Y₄PTe₂S in P2/m, #10 by ML-r²SCAN+rVV10 -> Im ε_inter at ħω = 1.5 eV 8.4
HfCrGe in I4/mmm, #139 by ML-r2SCAN meta-GGA -> C11 195 GPa
Nd₃NiAsSe₇ in P6₃, #173, at T = 300 K by ML-r2SCAN meta-GGA -> thermal diffusivity due to phonons 0.65 mm²/s
Ca₃Ru₄Bi₄ in I4̄3m, #217 by ML-r2SCAN meta-GGA -> crystal binding energy relative to isolated atoms 3.85 eV per atom
TlBiO2 in C2/c by ML-r²SCAN + SOC -> valence-band linear Rashba/Dresselhaus spin-splitting coefficient 0.0000 eV Å
Ta₂ReSr in P4₂/nbc, #133 by ML-r2SCAN meta-GGA -> volume per atom 23.9 Å³/atom
RuIn₈Ga₄ in I4/mmm, #139 by ML-r2SCAN meta-GGA -> average imaginary part of the interband relative permittivity (800–2500 nm) 69.1
CuTaTe₂ in P2₁/m, #11 by ML-r2SCAN meta-GGA -> C13 40 GPa
Ca₃PtY₃Si₂ in P6̄2m, #189 by ML-r2SCAN meta-GGA -> reflectivity at the bottom of the spectral dip 37.3 %
Na₈Y in I4/mmm, #139 by ML-r2SCAN meta-GGA -> C11 15 GPa
KAsF4 in P21 by ML-HSE06 hybrid DFT -> predicted band gap with SOC 6.55 eV
ordered MgSi₀.₅Ge₀.₅N₂ in Pmn2₁, #31 by ML-r2SCAN meta-GGA -> largest electromechanical coupling k_t² 5.81 %
Fr₃PtH₅ in P4/mbm, #127 by ML-HSE06 hybrid DFT -> predicted band gap with SOC 2.93 eV
Ca2ScAlBiS in I-4m2 by ML-r²SCAN+rVV10 -> reflectivity (650 nm) 39.2 %
ordered Al₀.₅Ga₀.₅Pd₂Zn in P4/mmm, #123 by ML-r2SCAN meta-GGA -> best-axis ρλ 8.1 ×10⁻¹⁶ Ω m²
C₂₂H₁₈N₄O₂Y₂ in P1̄, #2 by ML-r²SCAN+rVV10 shifted to the HSE06 gap -> Abbe number 12.3